# Approximate values from a learned model (not simulated directly)

Crystal & Symmetry & System & Theory & Work function [eV] \\
\hline
Ga2 Th3 & P4/mbm & (110) surface & ML-DFT (r2SCAN) & 3.17 \\
Ba3Nb4Al3Zn6Ge6 & P4/n & (001) surface & ML-DFT (r2SCAN) & 1.95 \\
Ge1 Ir2 La2 & P3m1 & (01-11) surface & ML-DFT (r2SCAN) & 3.00 \\
ordered GaSn0.5Ge2.5 & P-42m & (001) surface & ML-DFT (r2SCAN) & 4.53 \\
Au1 Ca1 Sb1 & P63mc & (0001) surface & ML-DFT-PBEsol & 2.04 \\
Mn5TeAs2 & I4/mcm & (321) surface & ML-DFT (r2SCAN) & 4.13 \\
Y4Mg5 & I4/mmm & (111) surface & ML-DFT (r2SCAN) & 3.33 \\
Mg1 Nb1 Pd4 & R32 & (01-12) surface & ML-DFT (r2SCAN) & 4.41 \\